Machine-learning estimates, not calculations

Co migration by the interstitial mechanism in BN [P63/mmc] (hexagonal, charge +1) was studied in surrogate DFT (r2SCAN), where its migration barrier equals 0.15 eV.
Within ML-estimated DFT (r2SCAN), the Ni–vacancy pair moving on the C sublattice in 3C-SiC (q = 0) is found to have a migration barrier of 5.06 eV.
Within ML-estimated DFT (r2SCAN), diffusion of interstitial As in polar orthorhombic HfO2 (q = +1) is found to have a migration barrier of 1.41 eV.
Within surrogate DFT (r2SCAN), diffusion of interstitial Sb in zinc blende ZnSe (q = +2) is found to have a migration barrier of 0.8 eV.
Diffusion of interstitial Cr in monoclinic ZrO2 (q = +6) was studied in ML-DFT (r2SCAN), where its migration barrier equals 2.15 eV.
Within estimated DFT (r2SCAN), S migration by the interstitial mechanism in SnO2 [P42/mnm] (rutile, charge 0) is found to have a migration barrier of 0.74 eV.
Diffusion of interstitial Zr in wurtzite GaN (q = +2) was studied in ML-predicted DFT (r2SCAN), where its migration barrier equals 1.77 eV.
Diffusion of interstitial He in β-Ga2O3 (q = 0) was studied in ML-estimated hybrid DFT (HSE06), where its migration barrier equals 0.53 eV.
Within estimated hybrid DFT (HSE06), diffusion of interstitial vanadium in cuprite Cu2O (q = +3) is found to have a migration barrier of 0.86 eV.
As migration by the vacancy mechanism in Sc2O3 [Ia-3] (bixbyite, on Sc's site, paired with a vacancy of Sc, charge -1) was studied in ML-predicted hybrid DFT (HSE06), where its migration barrier equals 2.63 eV.
Within surrogate DFT (r2SCAN), As migration by the vacancy mechanism in YF3 [Pnma] (orthorhombic, on F's site, paired with a vacancy of F, charge +1) is found to have a migration barrier of 1.57 eV.
Within ML-hybrid DFT (HSE06), Cl migration by the vacancy mechanism in Y2O3 [Ia-3] (bixbyite, on O's site, paired with a vacancy of O, charge +1) is found to have a migration barrier of 2.88 eV.
Within surrogate DFT (r2SCAN), diffusion of interstitial Br in tetragonal SnO (q = +1) is found to have a migration barrier of 0.8 eV.
Within surrogate hybrid DFT (HSE06), diffusion of interstitial Au in diamond-cubic Si (q = -1) is found to have a migration barrier of 0.58 eV.
Within surrogate hybrid DFT (HSE06), W migration by the vacancy mechanism in Al2O3 [R-3c] (corundum, on Al's site, paired with a vacancy of Al, charge -2) is found to have a migration barrier of 3.04 eV.
Within ML-estimated DFT (r2SCAN), diffusion of interstitial Al in zinc blende InP (q = +3) is found to have a migration barrier of 1.47 eV.
Within surrogate DFT (r2SCAN), diffusion of interstitial N in α-quartz GeO2 (q = +1) is found to have a migration barrier of 1.38 eV.
Within estimated hybrid DFT (HSE06), diffusion of interstitial La in zinc blende AlAs (q = +3) is found to have a migration barrier of 1.58 eV.
The Sr–vacancy pair moving on the Ta sublattice in WC-type TaN was studied in surrogate DFT (r2SCAN), where its migration barrier equals 3.99 eV.
Within ML-estimated DFT (r2SCAN), diffusion of interstitial Ta in orthorhombic Si2N2O (q = +1) is found to have a migration barrier of 0.93 eV.
Diffusion of interstitial Bi in bulk 2H-WS2 (q = +1) was studied in ML-hybrid DFT (HSE06), where its migration barrier equals 1.36 eV.
Diffusion of interstitial Ga in diamond-cubic C (q = 0) was studied in estimated DFT (r2SCAN), where its migration barrier equals 3.42 eV.
Within surrogate DFT (r2SCAN), diffusion of interstitial Ca in ordered ferroelectric HfZrO4 (q = +2) is found to have a migration barrier of 2.01 eV.
Within ML-estimated DFT (r2SCAN), the Nb–vacancy pair moving on the Zn sublattice in wurtzite ZnO (q = +1) is found to have a migration barrier of 1.72 eV.
Within ML-hybrid DFT (HSE06), diffusion of interstitial Sc in rhombohedral LaAlO3 (q = +3) is found to have a migration barrier of 1.82 eV.
Within ML-predicted DFT (r2SCAN), diffusion of interstitial Ag in ordered zinc blende SiGe (q = 0) is found to have a migration barrier of 0.45 eV.
Diffusion of interstitial vanadium in rhombohedral LiTaO3 (q = +3) was studied in surrogate DFT (r2SCAN), where its migration barrier equals 2.2 eV.
Si migration by the interstitial mechanism in CdTe [F-43m] (zinc-blende, charge +2) was studied in ML-estimated DFT (r2SCAN), where its migration barrier equals 0.7 eV.
Diffusion of interstitial Re in rhombohedral YOF (q = +2) was studied in ML-predicted hybrid DFT (HSE06), where its migration barrier equals 1.67 eV.
Within ML-predicted DFT (r2SCAN), La migration by the vacancy mechanism in ZnS [F-43m] (zinc-blende, on Zn's site, paired with a vacancy of Zn, charge -1) is found to have a migration barrier of 1.74 eV.
Within ML-predicted DFT (r2SCAN), diffusion of interstitial Cr in zinc blende ZnTe (q = +2) is found to have a migration barrier of 0.68 eV.
Within ML-predicted DFT (r2SCAN), Br migration by the vacancy mechanism in La2O3 [P-3m1] (hexagonal, on O's site, paired with a vacancy of O, charge +1) is found to have a migration barrier of 1.78 eV.